Values estimated by a neural network for real and hypothetical materials (not calculations).

tetragonal Pt5C2 (I4_122)
functional: ML-r2SCAN
shear modulus: 52 GPa